C14H28Cu2O20 (#2)
functional: ML-r²SCAN+rVV10
mh*: 15.7 m_e

ordered Al0.25Ga0.75P (#215), neutral Al vacancy, Al-rich
functional: ML-r²SCAN+rVV10
E_form: 5.29 eV

Mg6Bi3Sb (P-1), Li on Sb's site
functional: ML-r²SCAN with HSE06 band edges
remark: further charges may be stable
(0/-) acceptor level above the valence band: 0.33 eV

YMgF5 (#15)
functional: ML-r²SCAN+U
mh*: 7.9 m_e

Zr2Mn2N (P63/mmc), neutral Mn vacancy, Mn-rich
functional: ML-PBEsol
E_form: 1.76 eV

Ba3In2O6(001) [I4/mmm] contacted by titanium diselenide (0001) [P-3m1]
functional: ML-r²SCAN+rVV10 with HSE06 band edges
remark: this method failed a lab check
ΦBn: 1.40 eV

β-Al0.25Ga1.75O3/β-Al0.75In0.5Ga0.75O3 on β-Al1.5In0.25Ga0.25O3(010)
functional: an ML model of a dielectric-dependent hybrid with spin–orbit coupling
remark: this method failed a lab check
VBM of the first layer relative to the second layer: -0.06 eV

Al0.8125Ga0.1875Sb/GaAs0.5625Sb0.4375 on AlAs0.5Sb0.5(001)
functional: ML-HSE06 with spin–orbit coupling
remark: this method failed a lab check
VBM of the first layer relative to the second layer: 0.09 eV

manganese bismuth (10-10) [P63/mmc]/lanthanum oxide (0001) [P-3m1]
functional: ML-r²SCAN+rVV10
remark: this method failed a lab check
ideal work of separation (W_sep): 0.52 J/m2

K2AsTe3 (#14)
functional: ML-r²SCAN+rVV10
bulk elastic modulus: 13.1 GPa

junction between Al0.1875Ga0.8125As and GaAs0.875P0.125, (001) orientation, at the in-plane lattice constant of GaAs
functional: ML-HSE06 with spin–orbit coupling
remark: this method failed a lab check
VBM of the first layer relative to the second layer: -0.07 eV

a-Mg0.64Si0.22Al0.14Ox
functional: an ML model of a learned potential
mass density ρm: 2.82 g/cm3

Rh2CuIn6 (#191)
functional: ML-r2SCAN
shear modulus of elasticity: 37.7 GPa

crystalline Mo3Zr electrode on a-ZrO2, interfacial oxygen 2 nm⁻²
functional: ML-r2SCAN
remark: a learned potential made the glass; this method failed a lab check
effective workfunction Φ_eff: 3.81 eV

YNi3 on Si(001), with segregated Te
functional: ML-r2SCAN
energy per unit interface area: -0.28 J/m2

BiCo2Al(BO3)4 (#5), neutral Bi vacancy, Bi-rich
functional: ML-r2SCAN
E_form: 7.35 eV